Properties predicted by machine learning for materials that may not exist (not calculations)

ML-DFT (r2SCAN) gives amorphous Si69Zr19La12 oxide (remark: a learned potential made the glass) a static dielectric constant of 8.0.
ML-DFT (r2SCAN) gives melt-quenched amorphous Ta$_{0.65}$P$_{0.28}$Si$_{0.07}$O$_{2.46}$ (remark: a learned potential made the glass) a static dielectric constant of 12.4.
ML-DFT (r2SCAN) predicts that amorphous Si97Zr3 oxide (remark: a learned potential made the glass) has a static dielectric constant of 3.92.
ML-DFT (r2SCAN) predicts that melt-quenched amorphous Si$_{0.51}$Al$_{0.26}$B$_{0.23}$O$_{1.76}$ (remark: a learned potential made the glass) has a static dielectric constant of 4.39.
ML-DFT (r2SCAN) predicts that amorphous Si49C40H11 at 2.377 g/cm³ (remark: a learned potential made the glass) has a static dielectric constant of 11.2.
ML-DFT (r2SCAN) predicts that melt-quenched amorphous Zr$_{0.48}$S$_{0.52}$ (remark: a learned potential made the glass) has a static dielectric constant of 20.7.
ML-DFT (r2SCAN) predicts that amorphous 76.7ZnO-11.1In2O3-12.2WO3 (mol%) (remark: a learned potential made the glass) has a static dielectric constant of 15.3.
ML-DFT (r2SCAN) predicts that melt-quenched amorphous zirconium aluminum silicon hafnium oxynitride (Al/(Zr+Al+Si+Hf) = 0.25, Si/(Zr+Al+Si+Hf) = 0.23, Hf/(Zr+Al+Si+Hf) = 0.05, N/(N+O) = 0.36) (remark: a learned potential made the glass) has a static dielectric constant of 17.4.
ML-DFT (r2SCAN) gives melt-quenched amorphous Al$_{0.45}$Zr$_{0.23}$Lu$_{0.24}$Si$_{0.08}$O$_{1.66}$ (remark: a learned potential made the glass) a static dielectric constant of 12.7.
ML-DFT (r2SCAN) gives amorphous Si54B46 oxynitride with 48% N (remark: a learned potential made the glass) a static dielectric constant of 5.05.
ML-DFT (r2SCAN) gives amorphous Ga20In8Te72 (remark: a learned potential made the glass) a static dielectric constant of 24.0.
ML-DFT (r2SCAN) gives melt-quenched amorphous Hf$_{0.63}$La$_{0.32}$Si$_{0.05}$O$_{1.84}$ (remark: a learned potential made the glass) a static dielectric constant of 20.2.
ML-DFT (r2SCAN) predicts that melt-quenched amorphous Ge$_{0.2}$Te$_{0.26}$Se$_{0.54}$ (remark: a learned potential made the glass) has a static dielectric constant of 12.4.
ML-DFT (r2SCAN) gives melt-quenched amorphous La$_{0.63}$Te$_{0.3}$Sc$_{0.07}$O$_{1.65}$ (remark: a learned potential made the glass) a static dielectric constant of 20.3.
ML-DFT (r2SCAN) predicts that amorphous Sn47Ge33W17Al3 oxide (remark: a learned potential made the glass) has a static dielectric constant of 11.0.
ML-DFT (r2SCAN) predicts that melt-quenched amorphous Te$_{0.65}$Si$_{0.27}$Ti$_{0.08}$O$_{2}$ (remark: a learned potential made the glass) has a static dielectric constant of 15.3.